Estimated by a model fitted to DFT

We ran ML-predicted r2SCAN+rVV10 on the AlF3(01-12)/K2PtCl6(100) interface and found that its ideal work of separation (W_sep) is 0.2 J m-2.

We ran ML-predicted r2SCAN+rVV10 on Fdd2 PdF4(110) on Cmme Pb2OClF(001) and found that its ideal work of separation (W_sep) is 1.35 J m-2.

When P63mc MgTe(11-20) on P42/mmc PtS(101) is calculated with ML-predicted r2SCAN+rVV10, the ideal work of separation (W_sep) is 0.7 J m-2.

When the Ti3AlN(100)/MgF2(100) interface is calculated with ML-predicted r2SCAN+rVV10 (remark: this method failed a lab check: work of separation), the ideal work of separation (W_sep) is 0.5 J m-2.